At the ML-r2SCAN level, a film of Pb3W on Al2O3 (remark: a learned potential made the glass) shows a unrelaxed work of separation of 0.3 J/m².
At the ML-r2SCAN level, a film of YSi3 on Al2O3 (remark: a learned potential made the glass) shows a unrelaxed work of separation of 1.6 J/m².
According to ML-r2SCAN, a film of Ca3Ta on Al2O3 (remark: a learned potential made the glass) has a unrelaxed work of separation of 2.8 J/m².
According to ML-r2SCAN, a film of Sr3Be on ZrO2 (remark: a learned potential made the glass) has a unrelaxed work of separation of 3.2 J/m².
At the ML-r2SCAN level, a film of CoIr on HfSiO4, with 7 O/nm² at the interface (remark: a learned potential made the glass) shows a unrelaxed work of separation of 1.1 J/m².
According to ML-r2SCAN, CoPt on amorphous SiO2 (remark: a learned potential made the glass) has a unrelaxed work of separation of 0.6 J/m².
According to ML-r2SCAN, a film of crystalline Ti3WN4 on Al2O3, with 7 O/nm² at the interface (remark: a learned potential made the glass) has a unrelaxed work of separation of 3.8 J/m².
At the ML-r2SCAN level, a film of largely disordered PbPd on HfO2 (remark: a learned potential made the glass) shows a unrelaxed work of separation of 0.3 J/m².
At the ML-r2SCAN level, a film of Be on SiO2 (remark: a learned potential made the glass) shows a unrelaxed work of separation of 1.8 J/m².
According to ML-r2SCAN, largely disordered MoTl on amorphous HfO2 (remark: a learned potential made the glass) has a unrelaxed work of separation of 0.9 J/m².
At the ML-r2SCAN level, a film of crystalline MoTaC2 on ZrO2, with 7 O/nm² at the interface (remark: a learned potential made the glass) shows a unrelaxed work of separation of 2.7 J/m².
According to ML-r2SCAN, a film of Lu3Ca on ZrO2 (remark: a learned potential made the glass) has a unrelaxed work of separation of 4.5 J/m².
At the ML-r2SCAN level, a film of Mg3Ti on ZrO2, with 4.5 O/nm² at the interface (remark: a learned potential made the glass) shows a unrelaxed work of separation of 3.3 J/m².
According to ML-r2SCAN, Re3Y on amorphous ZrO2 (remark: a learned potential made the glass) has a unrelaxed work of separation of 3.6 J/m².
According to ML-r2SCAN, crystalline Hf3CaN4 on amorphous ZrO2 (remark: a learned potential made the glass) has a unrelaxed work of separation of 2.7 J/m².
According to ML-r2SCAN, a film of Hf3Cr on HfSiO4, with 7 O/nm² at the interface (remark: a learned potential made the glass) has a unrelaxed work of separation of 2.2 J/m².
At the ML-r2SCAN level, a film of Sr3Mo on Al2O3 (remark: a learned potential made the glass) shows a unrelaxed work of separation of 2.6 J/m².
According to ML-r2SCAN, a film of largely disordered MgIr on Al2O3, with 7 O/nm² at the interface (remark: a learned potential made the glass) has a unrelaxed work of separation of 3.4 J/m².
According to ML-r2SCAN, InIr on amorphous ZrO2 (remark: a learned potential made the glass) has a unrelaxed work of separation of 0.8 J/m².
At the ML-r2SCAN level, largely disordered Al3Mg on amorphous ZrO2 (remark: a learned potential made the glass) shows a unrelaxed work of separation of 2.3 J/m².
At the ML-r2SCAN level, Rh3Hf on amorphous SiO2 (remark: a learned potential made the glass) shows a unrelaxed work of separation of 1.1 J/m².
According to ML-r2SCAN, a film of TiV on Al2O3, with 4.5 O/nm² at the interface (remark: a learned potential made the glass) has a unrelaxed work of separation of 2.7 J/m².
At the ML-r2SCAN level, a film of crystalline Hf3ZrN4 on HfSiO4 (remark: a learned potential made the glass) shows a unrelaxed work of separation of 0.9 J/m².
According to ML-r2SCAN, a film of crystalline V3Ca on HfO2 (remark: a learned potential made the glass) has a unrelaxed work of separation of 3.6 J/m².